Estimates, from a fitted model

Columns: ML-estimated mean atomic volume [Å³]; ML-estimated formation enthalpy [eV/atom]
CuU2K2Se3O14 = 15.8 -2.04
U3Cu5Zn4O18 [C2, monoclinic] = 12.3 -2.06
KUCuSe3 = 26 -1.30
Ta3UK2O6 = 13.4 -2.50
LiPuBr3 = 27 -1.93
NpAgSe2 = 24 -1.12
Na3U7P5O35 = 14.9 -2.95
NiTh2Nd5S5O7 = 17.4 -3.13
B2PuSi12Br4H12O2 = 17.5 -0.50
UKHSeO7 [Pbca, orthorhombic] = 15.5 -1.99
UNp2BTe7 = 29 -0.85
U2Al6Si4Pt = 18.3 -0.49
NiAl2Th3N = 21 -0.87
Pu0.25U0.75BrO = 21 -2.85
NiUSr2O6 [R-3m, rhombohedral] = 13.5 -3.01
Ga3Pu5 = 23 -0.51